Estimated by a model fitted to DFT

When the interface between Pb(001) and rhombohedral trifluoride-structured AlF3(11−20) is calculated with estimated r²SCAN+rVV10 (remark: this method failed a lab check: a work of adhesion's change between two substrates), the work of interfacial separation per unit area is 0.27 J/m².
We ran estimated r²SCAN+rVV10 on R-3m RbTbSe2(10-14) deposited on I-42d CuGaS2(110) and found that its interface separation energy is 0.46 J/m².
When Pm-3m NbO(110) deposited on Pbcn Mo2C(101) is calculated with estimated r²SCAN+rVV10, the interface separation energy is 3.52 J/m².
We ran estimated r²SCAN+rVV10 on P63/mmc AlTi4N3(0001) deposited on I4/mmm Pt2Si(101) and found that its interface separation energy is 4.4 J/m².